Estimated by a model fitted to DFT

Calculations on Al on Ga's site next to Sr on Ga's site in β-Ga2O3 [C2/m] with ML-predicted HSE06 yield a complex binding energy (energy cost of separating the pair) for Al(Ga) (q = 0) + Sr(Ga) (q = -1) -> (Al(Ga)–Sr(Ga)) (q = -1) of 0.06 eV.
Calculations on N(O)–Cᵢ in rhombohedral lanthanum aluminate [R3̄c] with ML-HSE06 yield a complex binding energy (energy cost of separating the pair) for EF at the CBM of -0.05 eV.
Calculations on N on Si's site next to interstitial Mn in diamond cubic Si [Fd-3m] with estimated HSE06 (remark: shallow levels aren't counted) yield a transition level ε(0/+) measured from the VBM of 0.54 eV.
With surrogate HSE06, we obtain for F on C's site next to interstitial C in 4H-SiC [P63mc] a complex binding energy (energy cost of separating the pair) for F(C) (q = +1) + Cᵢ (q = 0) -> (F(C)–Cᵢ) (q = +1) of 4.32 eV.
With ML-estimated HSE06, we obtain for Be(In)–Mg(In) in c-indium oxide (remark: shallow levels aren't counted) a transition level ε(+/2+) measured from the VBM of 0.27 eV.
Calculations on B(Ga)–Hᵢ in GaP (gallium phosphide) with ML-HSE06 yield a complex binding energy (energy cost of separating the pair) for neutral pair from neutral constituents of 0.81 eV.
Calculations on Al(Ge)–C(Ge) in argutite (germanium dioxide) with ML-estimated HSE06 yield a complex binding energy (energy cost of separating the pair) for Al(Ge) (q = 0) + C(Ge) (q = 0) -> (Al(Ge)–C(Ge)) (q = 0) of 0.77 eV.
Calculations on Ge(Si)–Clᵢ in HfSiO₄ (hafnium silicate) [I4₁/amd] with surrogate HSE06 (remark: shallow levels aren't counted) yield a transition level ε(+/2+) measured from the VBM of 0.58 eV.
Calculations on P(Si)–Cuᵢ in alpha-quartz silica [P3₂21] with ML-predicted HSE06 yield a complex binding energy (energy cost of separating the pair) for EF at the VBM of -2.03 eV.
With surrogate HSE06, we obtain for Fe on Zr's site next to Sr on Zr's site in monoclinic ZrO2 [P21/c] a complex binding energy (energy cost of separating the pair) for Fe(Zr) (q = 0) + Sr(Zr) (q = -2) -> (Fe(Zr)–Sr(Zr)) (q = -2) of 0.6 eV.
Calculations on Hf(Ce)–Y(Ce) in ceria (CeO₂) with ML-predicted HSE06 (remark: shallow levels aren't counted) yield a transition level ε(0/+) measured from the VBM of 0.78 eV.
Calculations on Sn(Al)–V(Al) in AlN (aluminum nitride) with ML-estimated HSE06 yield a complex binding energy (energy cost of separating the pair) for Sn(Al) (q = +1) + V(Al) (q = -3) -> (Sn(Al)–V(Al)) (q = -2) of 1.86 eV.
Calculations on ruthenium diffusing interstitially in Y₃Al₅O₁₂ (YAG) [Ia3̄d] (garnet, +1 charge state) with ML-r2SCAN yield a migration barrier of 1.02 eV.
With ML-predicted HSE06, we obtain for Sc(Hf)–Naᵢ in monoclinic hafnium oxide a complex binding energy (energy cost of separating the pair) for Sc(Hf) (q = 0) + Naᵢ (q = +1) -> (Sc(Hf)–Naᵢ) (q = +1) of 0.3 eV.
Calculations on H migration by the interstitial mechanism in MoS2 [P63/mmc] (bulk 2H, charge +1) with estimated r2SCAN yield a migration barrier of 0.84 eV.
With ML-predicted r2SCAN, we obtain for V(Ir)-mediated Ag(Ir) diffusion in Ir (iridium) a migration barrier of 2.46 eV.
Calculations on fluorine diffusing interstitially in TiO₂ (titanium dioxide) [I4₁/amd] (anatase, -1 charge state) with ML-estimated r2SCAN yield a migration barrier of 0.54 eV.
Calculations on Al(In)–Y(Zn) in InGaZnO₄ (IGZO) [P2/m] (ordered arrangement of the alloy atoms) with ML-predicted HSE06 yield a complex binding energy (energy cost of separating the pair) for Al(In) (q = 0) + Y(Zn) (q = +1) -> (Al(In)–Y(Zn)) (q = +1) of 0.16 eV.
Calculations on a vacancy of N next to interstitial Cr in beta-Si3N4 [P63/m] with estimated HSE06 (remark: shallow levels aren't counted) yield a transition level ε(2−/−) measured from the VBM of 4.7 eV.
Calculations on Li on Ga's site next to Ta on Ga's site in CuAu-I ordered InGaAs2 [P-4m2] (an ordered alloy) with estimated HSE06 yield a complex binding energy (energy cost of separating the pair) for Li(Ga) (q = -2) + Ta(Ga) (q = +2) -> (Li(Ga)–Ta(Ga)) (q = 0) of 1.11 eV.
With ML-predicted HSE06, we obtain for Cl(O)–Cuᵢ in ZnO (zinc oxide) a complex binding energy (energy cost of separating the pair) for neutral pair from neutral constituents of -0.44 eV.
With ML-estimated HSE06, we obtain for vanadium diffusing interstitially in CaF₂ (calcium fluoride) [Fm3̄m] (fluorite-type, +2 charge state) a migration barrier of 2.34 eV.
With estimated HSE06, we obtain for Ge(C)–V(C) in C (carbon) [Fd3̄m] a complex binding energy (energy cost of separating the pair) for neutral pair from neutral constituents of 6.32 eV.
With surrogate HSE06, we obtain for In(Mg)–Coᵢ in MgO (magnesium oxide) a complex binding energy (energy cost of separating the pair) for EF at the VBM of -1.46 eV.
Calculations on C(As)–Hᵢ in GaAs (gallium arsenide) with ML-HSE06 yield a complex binding energy (energy cost of separating the pair) for neutral pair from neutral constituents of 2.71 eV.
Calculations on tantalum diffusing interstitially in La₂O₃ (lanthanum oxide) [P3̄m1] (hexagonal, +5 charge state) with ML-predicted r2SCAN yield a migration barrier of 1.79 eV.
With ML-estimated HSE06, we obtain for Y(Ga)–Fᵢ in GaN (gallium nitride) a complex binding energy (energy cost of separating the pair) for neutral pair from neutral constituents of 0.71 eV.
Calculations on Re(Al)–Crᵢ in theta-alumina with ML-HSE06 yield a complex binding energy (energy cost of separating the pair) for Re(Al) (q = 0) + Crᵢ (q = +1) -> (Re(Al)–Crᵢ) (q = +1) of 0.82 eV.
Calculations on substitutional indium adjacent to a vanadium interstitial defect in Ge (germanium) with estimated HSE06 yield a complex binding energy (energy cost of separating the pair) for neutral pair from neutral constituents of 1.2 eV.
With ML-HSE06, we obtain for Si on Sb's site next to interstitial C in zinc-blende GaSb [F-43m] (remark: shallow levels aren't counted) a transition level ε(−/+) measured from the VBM of 0.33 eV.
With surrogate HSE06, we obtain for F on Se's site next to Nb on W's site in 2H-WSe2 [P63/mmc] a complex binding energy (energy cost of separating the pair) for neutral pair from neutral constituents of 1.75 eV.